Machine-learning estimates, not calculations

Calculations on vanadium interstitial migration in molybdenum sulfide MoS₂ (P6₃/mmc) (bulk 2H, charge state 0) with ML-estimated HSE06 yield a migration barrier of 1.39 eV.
Calculations on Ge on the Si sublattice next to P substituting for N in orthorhombic Si2N2O with ML-predicted HSE06 yield a binding energy evaluated at the conduction band's bottom of 0.25 eV.
With ML-predicted r2SCAN, we obtain for As_Ti–V_Ti pair, q = -3 in rutile TiO2 an activation energy for migration of 1.86 eV.
Calculations on a complex of substitutional Y on the Si sublattice and a Li_i interstitial in β-Si3N4 with ML-HSE06 yield a binding energy (positive if they attract) (Y_Si(0) + Li_i(+1) → Y_Si–Li_i(+1)) of 0.54 eV.
With ML-estimated HSE06, we obtain for a single Cd atom replacing C directly beside substitutional Al on the C site in diamond a fixed-charge binding energy for Al_C(+1) + Cd_C(+1) → Al_C–Cd_C(+2) of 4.75 eV.
Calculations on interstitial Cu next to interstitial H in cubic Sc2O3 (Ia-3) with ML-predicted HSE06 yield a binding energy associated with Cu_i(+3) + H_i(+1) → Cu_i–H_i(+4) of -0.68 eV.
With ML-HSE06, we obtain for the first-neighbour pair formed by substitutional C on the O site and a single In vacancy in bixbyite In2O3 (remark: shallow levels aren't counted) a location of ε(+3/+2) above the valence band edge of 2.21 eV.
With ML-HSE06, we obtain for the Ge interstitial in charge state 0 in cubic BN a hopping barrier for long-range diffusion of 1.65 eV.
Calculations on the +2 state of Co_i in Al2O3 (R-3c) (corundum) with estimated HSE06 yield a migration energy of 3.15 eV.
Calculations on Be replacing a C atom beside an Al atom occupying a Si site in 3C-SiC (F-43m) with ML-predicted HSE06 yield a binding energy (positive if they attract) (between neutral defects) of 1.39 eV.
With ML-estimated HSE06, we obtain for one In atom in place of a host Ga atom with Na on the Ga sublattice as its nearest neighbour in zinc-blende GaAs (remark: shallow levels aren't counted) a 0/-1 charge-state transition energy above the VBM of 0.15 eV.
With ML-predicted HSE06, we obtain for a nearest-neighbor pair of interstitial nickel and tungsten replacing a calcium atom in CaF2 (Fm-3m) (remark: shallow levels aren't counted) a -1/-2 charge-state transition energy above the VBM of 8.47 eV.
With ML-predicted HSE, we obtain for Pt on Si's site next to interstitial vanadium (V, which isn't a vacancy) in diamond cubic Si (Fd-3m) a binding energy (energy released on pairing) for neutral defects of 1.6 eV.
Calculations on vacancy-mediated Ga diffusion in GeO2 (P3121) (α-quartz, on O's site, paired with a vacancy of O, charge -1) with estimated r2SCAN yield a migration barrier of 3.25 eV.
With ML-predicted HSE06, we obtain for the nearest-neighbour configuration of the W_Ga substitutional defect and substitutional Zr on the Ga site in wurtzite GaN (P63mc) a complex binding energy with E_F at mid-gap of -0.5 eV.
With estimated HSE06, we obtain for a complex of Ag at a Hf site and an Al_Hf substitution in HfZrO4 (Pc) (an ordered alloy) (remark: shallow levels aren't counted) an energy of the -2/-4 transition above the valence band top of 2.09 eV.
Calculations on sodium in place of one tin atom next to phosphorus on the tin site in litharge-type SnO with surrogate HSE06 yield an energy lowering upon pairing, Na_Sn(-1) + P_Sn(+1) → Na_Sn–P_Sn(0) of 0.58 eV.
Calculations on the Sn_Hf-Ni_i pair in monoclinic HfO2 (P21/c) with ML-estimated HSE06 (remark: shallow levels aren't counted) yield a position of the +3/+2 level above the VBM of 1 eV.
Calculations on the Ge_Cu substitutional defect paired with one Zr atom in place of a host Cu atom at nearest-neighbour distance in cuprite Cu2O with surrogate HSE06 (remark: shallow levels aren't counted) yield a ε(+1/0) above the valence band maximum of 1.21 eV.
With ML-r2SCAN, we obtain for interstitial P [-1] in WSe2 (P63/mmc) (bulk 2H) a migration barrier of 1.22 eV.
With ML-estimated HSE06, we obtain for La on the Zr site beside Ba at a Zr site in monoclinic ZrO2 (P21/c) (remark: shallow levels aren't counted) a thermodynamic 0/-1 level above the valence band of 0.89 eV.
Calculations on H on Ag moving with a neighbouring V_Ag in Ag (fcc) with ML-r2SCAN yield an activation energy for migration of 0.36 eV.
Calculations on In on Ga's site next to N on P's site in zinc-blende GaP (F-43m) with surrogate HSE06 yield a binding energy (positive if they attract) (In_Ga(0) + N_P(0) → In_Ga–N_P(0)) of 0.25 eV.
Calculations on a nearest-neighbor pair of a Si atom occupying a Zn site and a Lu atom occupying an In site in crystalline InGaZnO4, with Ga and Zn ordered in rows with surrogate HSE06 yield a charge-conserving binding energy for Lu_In(0) + Si_Zn(+2) → Lu_In–Si_Zn(+2) of 0.09 eV.